Output of a DFT surrogate for possibly hypothetical materials (not first-principles results):

According to ML-r²SCAN with HSE06 band edges, PdGa5 on top of 4H-SiC(0001) (remark: this method failed a lab check) has a ΦBn of 1.5 eV.

At the ML-r²SCAN level, Tl in Ni at 750 K shows a ΔG_seg (bulk → GB) of -1.0 eV.

At the ML-r²SCAN level, Li4NdMn2SiSnPt (P1) shows a plasma energy of 1.8 eV.

According to ML-r²SCAN+rVV10, amorphous Zr66Si34 oxide (remark: a learned potential made the glass) has a density of 4.4 g/cm^3.

At the ML-r²SCAN+U level, Ce2O(PO4)2 (P321) shows an estimated E_gap of 2.0 eV.

At the ML-HSE06 level, an O-on-Cl substitution in Ca2AsCl2 (P21/c) (remark: further charges may be stable) shows a transition level ε(0/-) measured from the VBM of 0.1 eV.

According to ML-r²SCAN+rVV10, CsInTe2 (cesium indium telluride) (I4/mcm) has a static dielectric constant of 9.

At the ML-r²SCAN with HSE06 band edges level, TaSi2 on top of GaN(000-1) (remark: this method failed a lab check) shows a ΦBn of 0.1 eV.